Surrogate-model predictions for materials that may not exist (not calculations)

ML-r2SCAN+rVV10 with HSE06 band edges predicts that trigonal SiO2(10-11) covered by monoclinic Ba3P14(010), lattice match 2 has a barrier height for holes going from Ba3P14 to SiO2 of 3.9 eV.
ML-r2SCAN+rVV10 with HSE06 band edges gives Fm-3m CaF2(111) on Pnnm InS(010) a barrier height for holes going from CaF2 to InS of -4.4 eV.
ML-r2SCAN+rVV10 with HSE06 band edges gives cubic CeO2(110) covered by rhombohedral RbSmS2(10-11) (remark: 4f levels left out) a barrier height for holes going from RbSmS2 to CeO2 of 1.1 eV.
ML-r2SCAN+rVV10 with HSE06 band edges gives Cmcm SnSe(010) on R-3m Bi2GeTe4(0001) a barrier height for holes going from SnSe to Bi2GeTe4 of 0.7 eV.
ML-r2SCAN+rVV10 with HSE06 band edges gives F-43m ScPtSb(110) on Pm-3m BaSnO3(110) a barrier height for holes going from ScPtSb to BaSnO3 of 3.4 eV.
ML-r2SCAN+rVV10 with HSE06 band edges predicts that Fm-3m KF(100) on P42/mnm Bi2MgO6(100) has a barrier height for holes going from KF to Bi2MgO6 of -0.5 eV.
ML-r2SCAN+rVV10 with HSE06 band edges gives Pm-3m CsBr(110) on Pnma LaGaO3(001) a barrier height for holes going from CsBr to LaGaO3 of 0.0 eV.
ML-r2SCAN+rVV10 with HSE06 band edges predicts that cubic Cu3NbSe4(110) covered by zinc-blende ZnTe(100) has a barrier height for holes going from ZnTe to Cu3NbSe4 of 0.7 eV.